Fr3CsK4F8 (space group R-3m) | ML-r2SCAN+rVV10 | hole effective mass: 2.99 m0
Rb10Fe6Cu2TcO15 (space group I-42d) | ML-r2SCAN+U | hole effective mass: 17.2 m0
Ba2Hf2Ge3O12 (space group P212121) | ML-r2SCAN | hole effective mass: 15.4 m0
CsMgSiTe3 (space group P21/c) | ML-r2SCAN+rVV10 | hole effective mass: 1.37 m0
Ca3BeZn3S7 (space group R3m) | ML-r2SCAN | hole effective mass: 1.17 m0
NaGaCl4 (space group P21/c) | ML-r2SCAN+rVV10 | hole effective mass: 8.0 m0
Tl2Sb2OF6 (space group Cmcm) | ML-r2SCAN | hole effective mass: 2.60 m0
Sr2AcScAu2S6 (space group R3c) | ML-r2SCAN+rVV10 | hole effective mass: 0.92 m0
LaIn3S6 (space group P21/m) | ML-r2SCAN+rVV10 | hole effective mass: 1.53 m0
Sr3MoO6 (space group P1) | ML-r2SCAN | hole effective mass: 7.5 m0
Be7Zn2InGaTe12 (space group P-1) | ML-r2SCAN+rVV10 | hole effective mass: 0.52 m0
Ba9Hf2TiF30 (space group P63/m) | ML-r2SCAN | hole effective mass: 21.8 m0